Calculated results with some random noise added

Formula	Space group	Case	Theory	Remark	Result
monoclinic HfO2	-	one Ca atom in place of a host Hf atom immediately neighbouring Al occupying one Hf site	approximate HSE06	the host may rearrange around Al_Hf–Ca_Hf(0); the host may rearrange around Al_Hf(+1); the host may rearrange around Ca_Hf(0)	binding energy (positive if they attract) (Fermi level at the host's own trapped hole's level) 0.73 eV
alpha-Al2O3	R-3c	Ga_Al-La_Al pair	approximate HSE06	-	energy lowering upon pairing, Ga_Al(0) + La_Al(+2) → Ga_Al–La_Al(+2) 0.09 eV
β-Si3N4	-	Ge_Si-Ti_Si complex	approximate HSE06	-	binding energy (positive if they attract) (between neutral defects) -0.33 eV
silicon	-	complex of substitutional In on the Si sublattice and an extra, interstitial Na atom	approximate HSE06	-	binding energy (positive if they attract) (between neutral defects) 1.89 eV